# Properties predicted by machine learning for materials that may not exist

HfTiRh4Y2 (I4/mmm) / ML-r2SCAN / Poisson coefficient 0.391
I2O5(SO4)2 (Pba2) / ML-r²SCAN+rVV10 / vib. free energy (1000 K) -189 meV per atom
Ba2(OH)2BrCl (P3m1) / ML-r2SCAN / m_e* along c 0.51 mₑ
ordered AgTa2.5Nb0.5 (I4/mmm) / ML-r2SCAN / smallest principal plasma frequency 3.72 eV
KYO2 (R-3m) / ML-r²SCAN+rVV10 / density 4.20 g/cm3
BaRu2Sc2 (P3m1) / ML-r2SCAN / 633 nm reflectance 50.9 %
Sr5Ta4Se15 (P-3c1), (10-10) surface, from the bulk band edges / ML-HSE06 / CBM depth below vacuum 4.45 eV
Ti4ZnGa11 (P4mm) / ML-r2SCAN / 633 nm reflectance 56.9 %
KNaPaCl6 (P-31c) / ML-r²SCAN+rVV10 / density 2.97 g/cm3
Rb4HfO4 (C2) / ML-r²SCAN shifted to the HSE06 gap / birefringence Δn at 589 nm 0.0155
Rb3ScH6 (Fm-3m) / ML-HSE06 / reflectance in the transparent region below the gap 0.0646
SnS3 (C2) / ML-r²SCAN+rVV10 / transverse acoustic velocity 1.69 km s⁻¹
Gd5Ag12B15O36 (P-1) / ML-r²SCAN shifted to the HSE06 gap / photon energy hν at the 10 per micron onset of direct absorption 5.58 eV
Ag2Li3CoO4 (Pnnm) / ML-r²SCAN+U / volume dependence of the magnetic moment, ∂ln m/∂ln V 0.06
calcium dibromide (Pnma), for T = 300 K / ML-r²SCAN+rVV10 / volumetric heat capacity at constant volume 1.27 MJ/(m³ K)
Cd3In2Se4S2 (C2/m) / ML-r²SCAN and r²SCAN+rVV10 / refr. index 2.61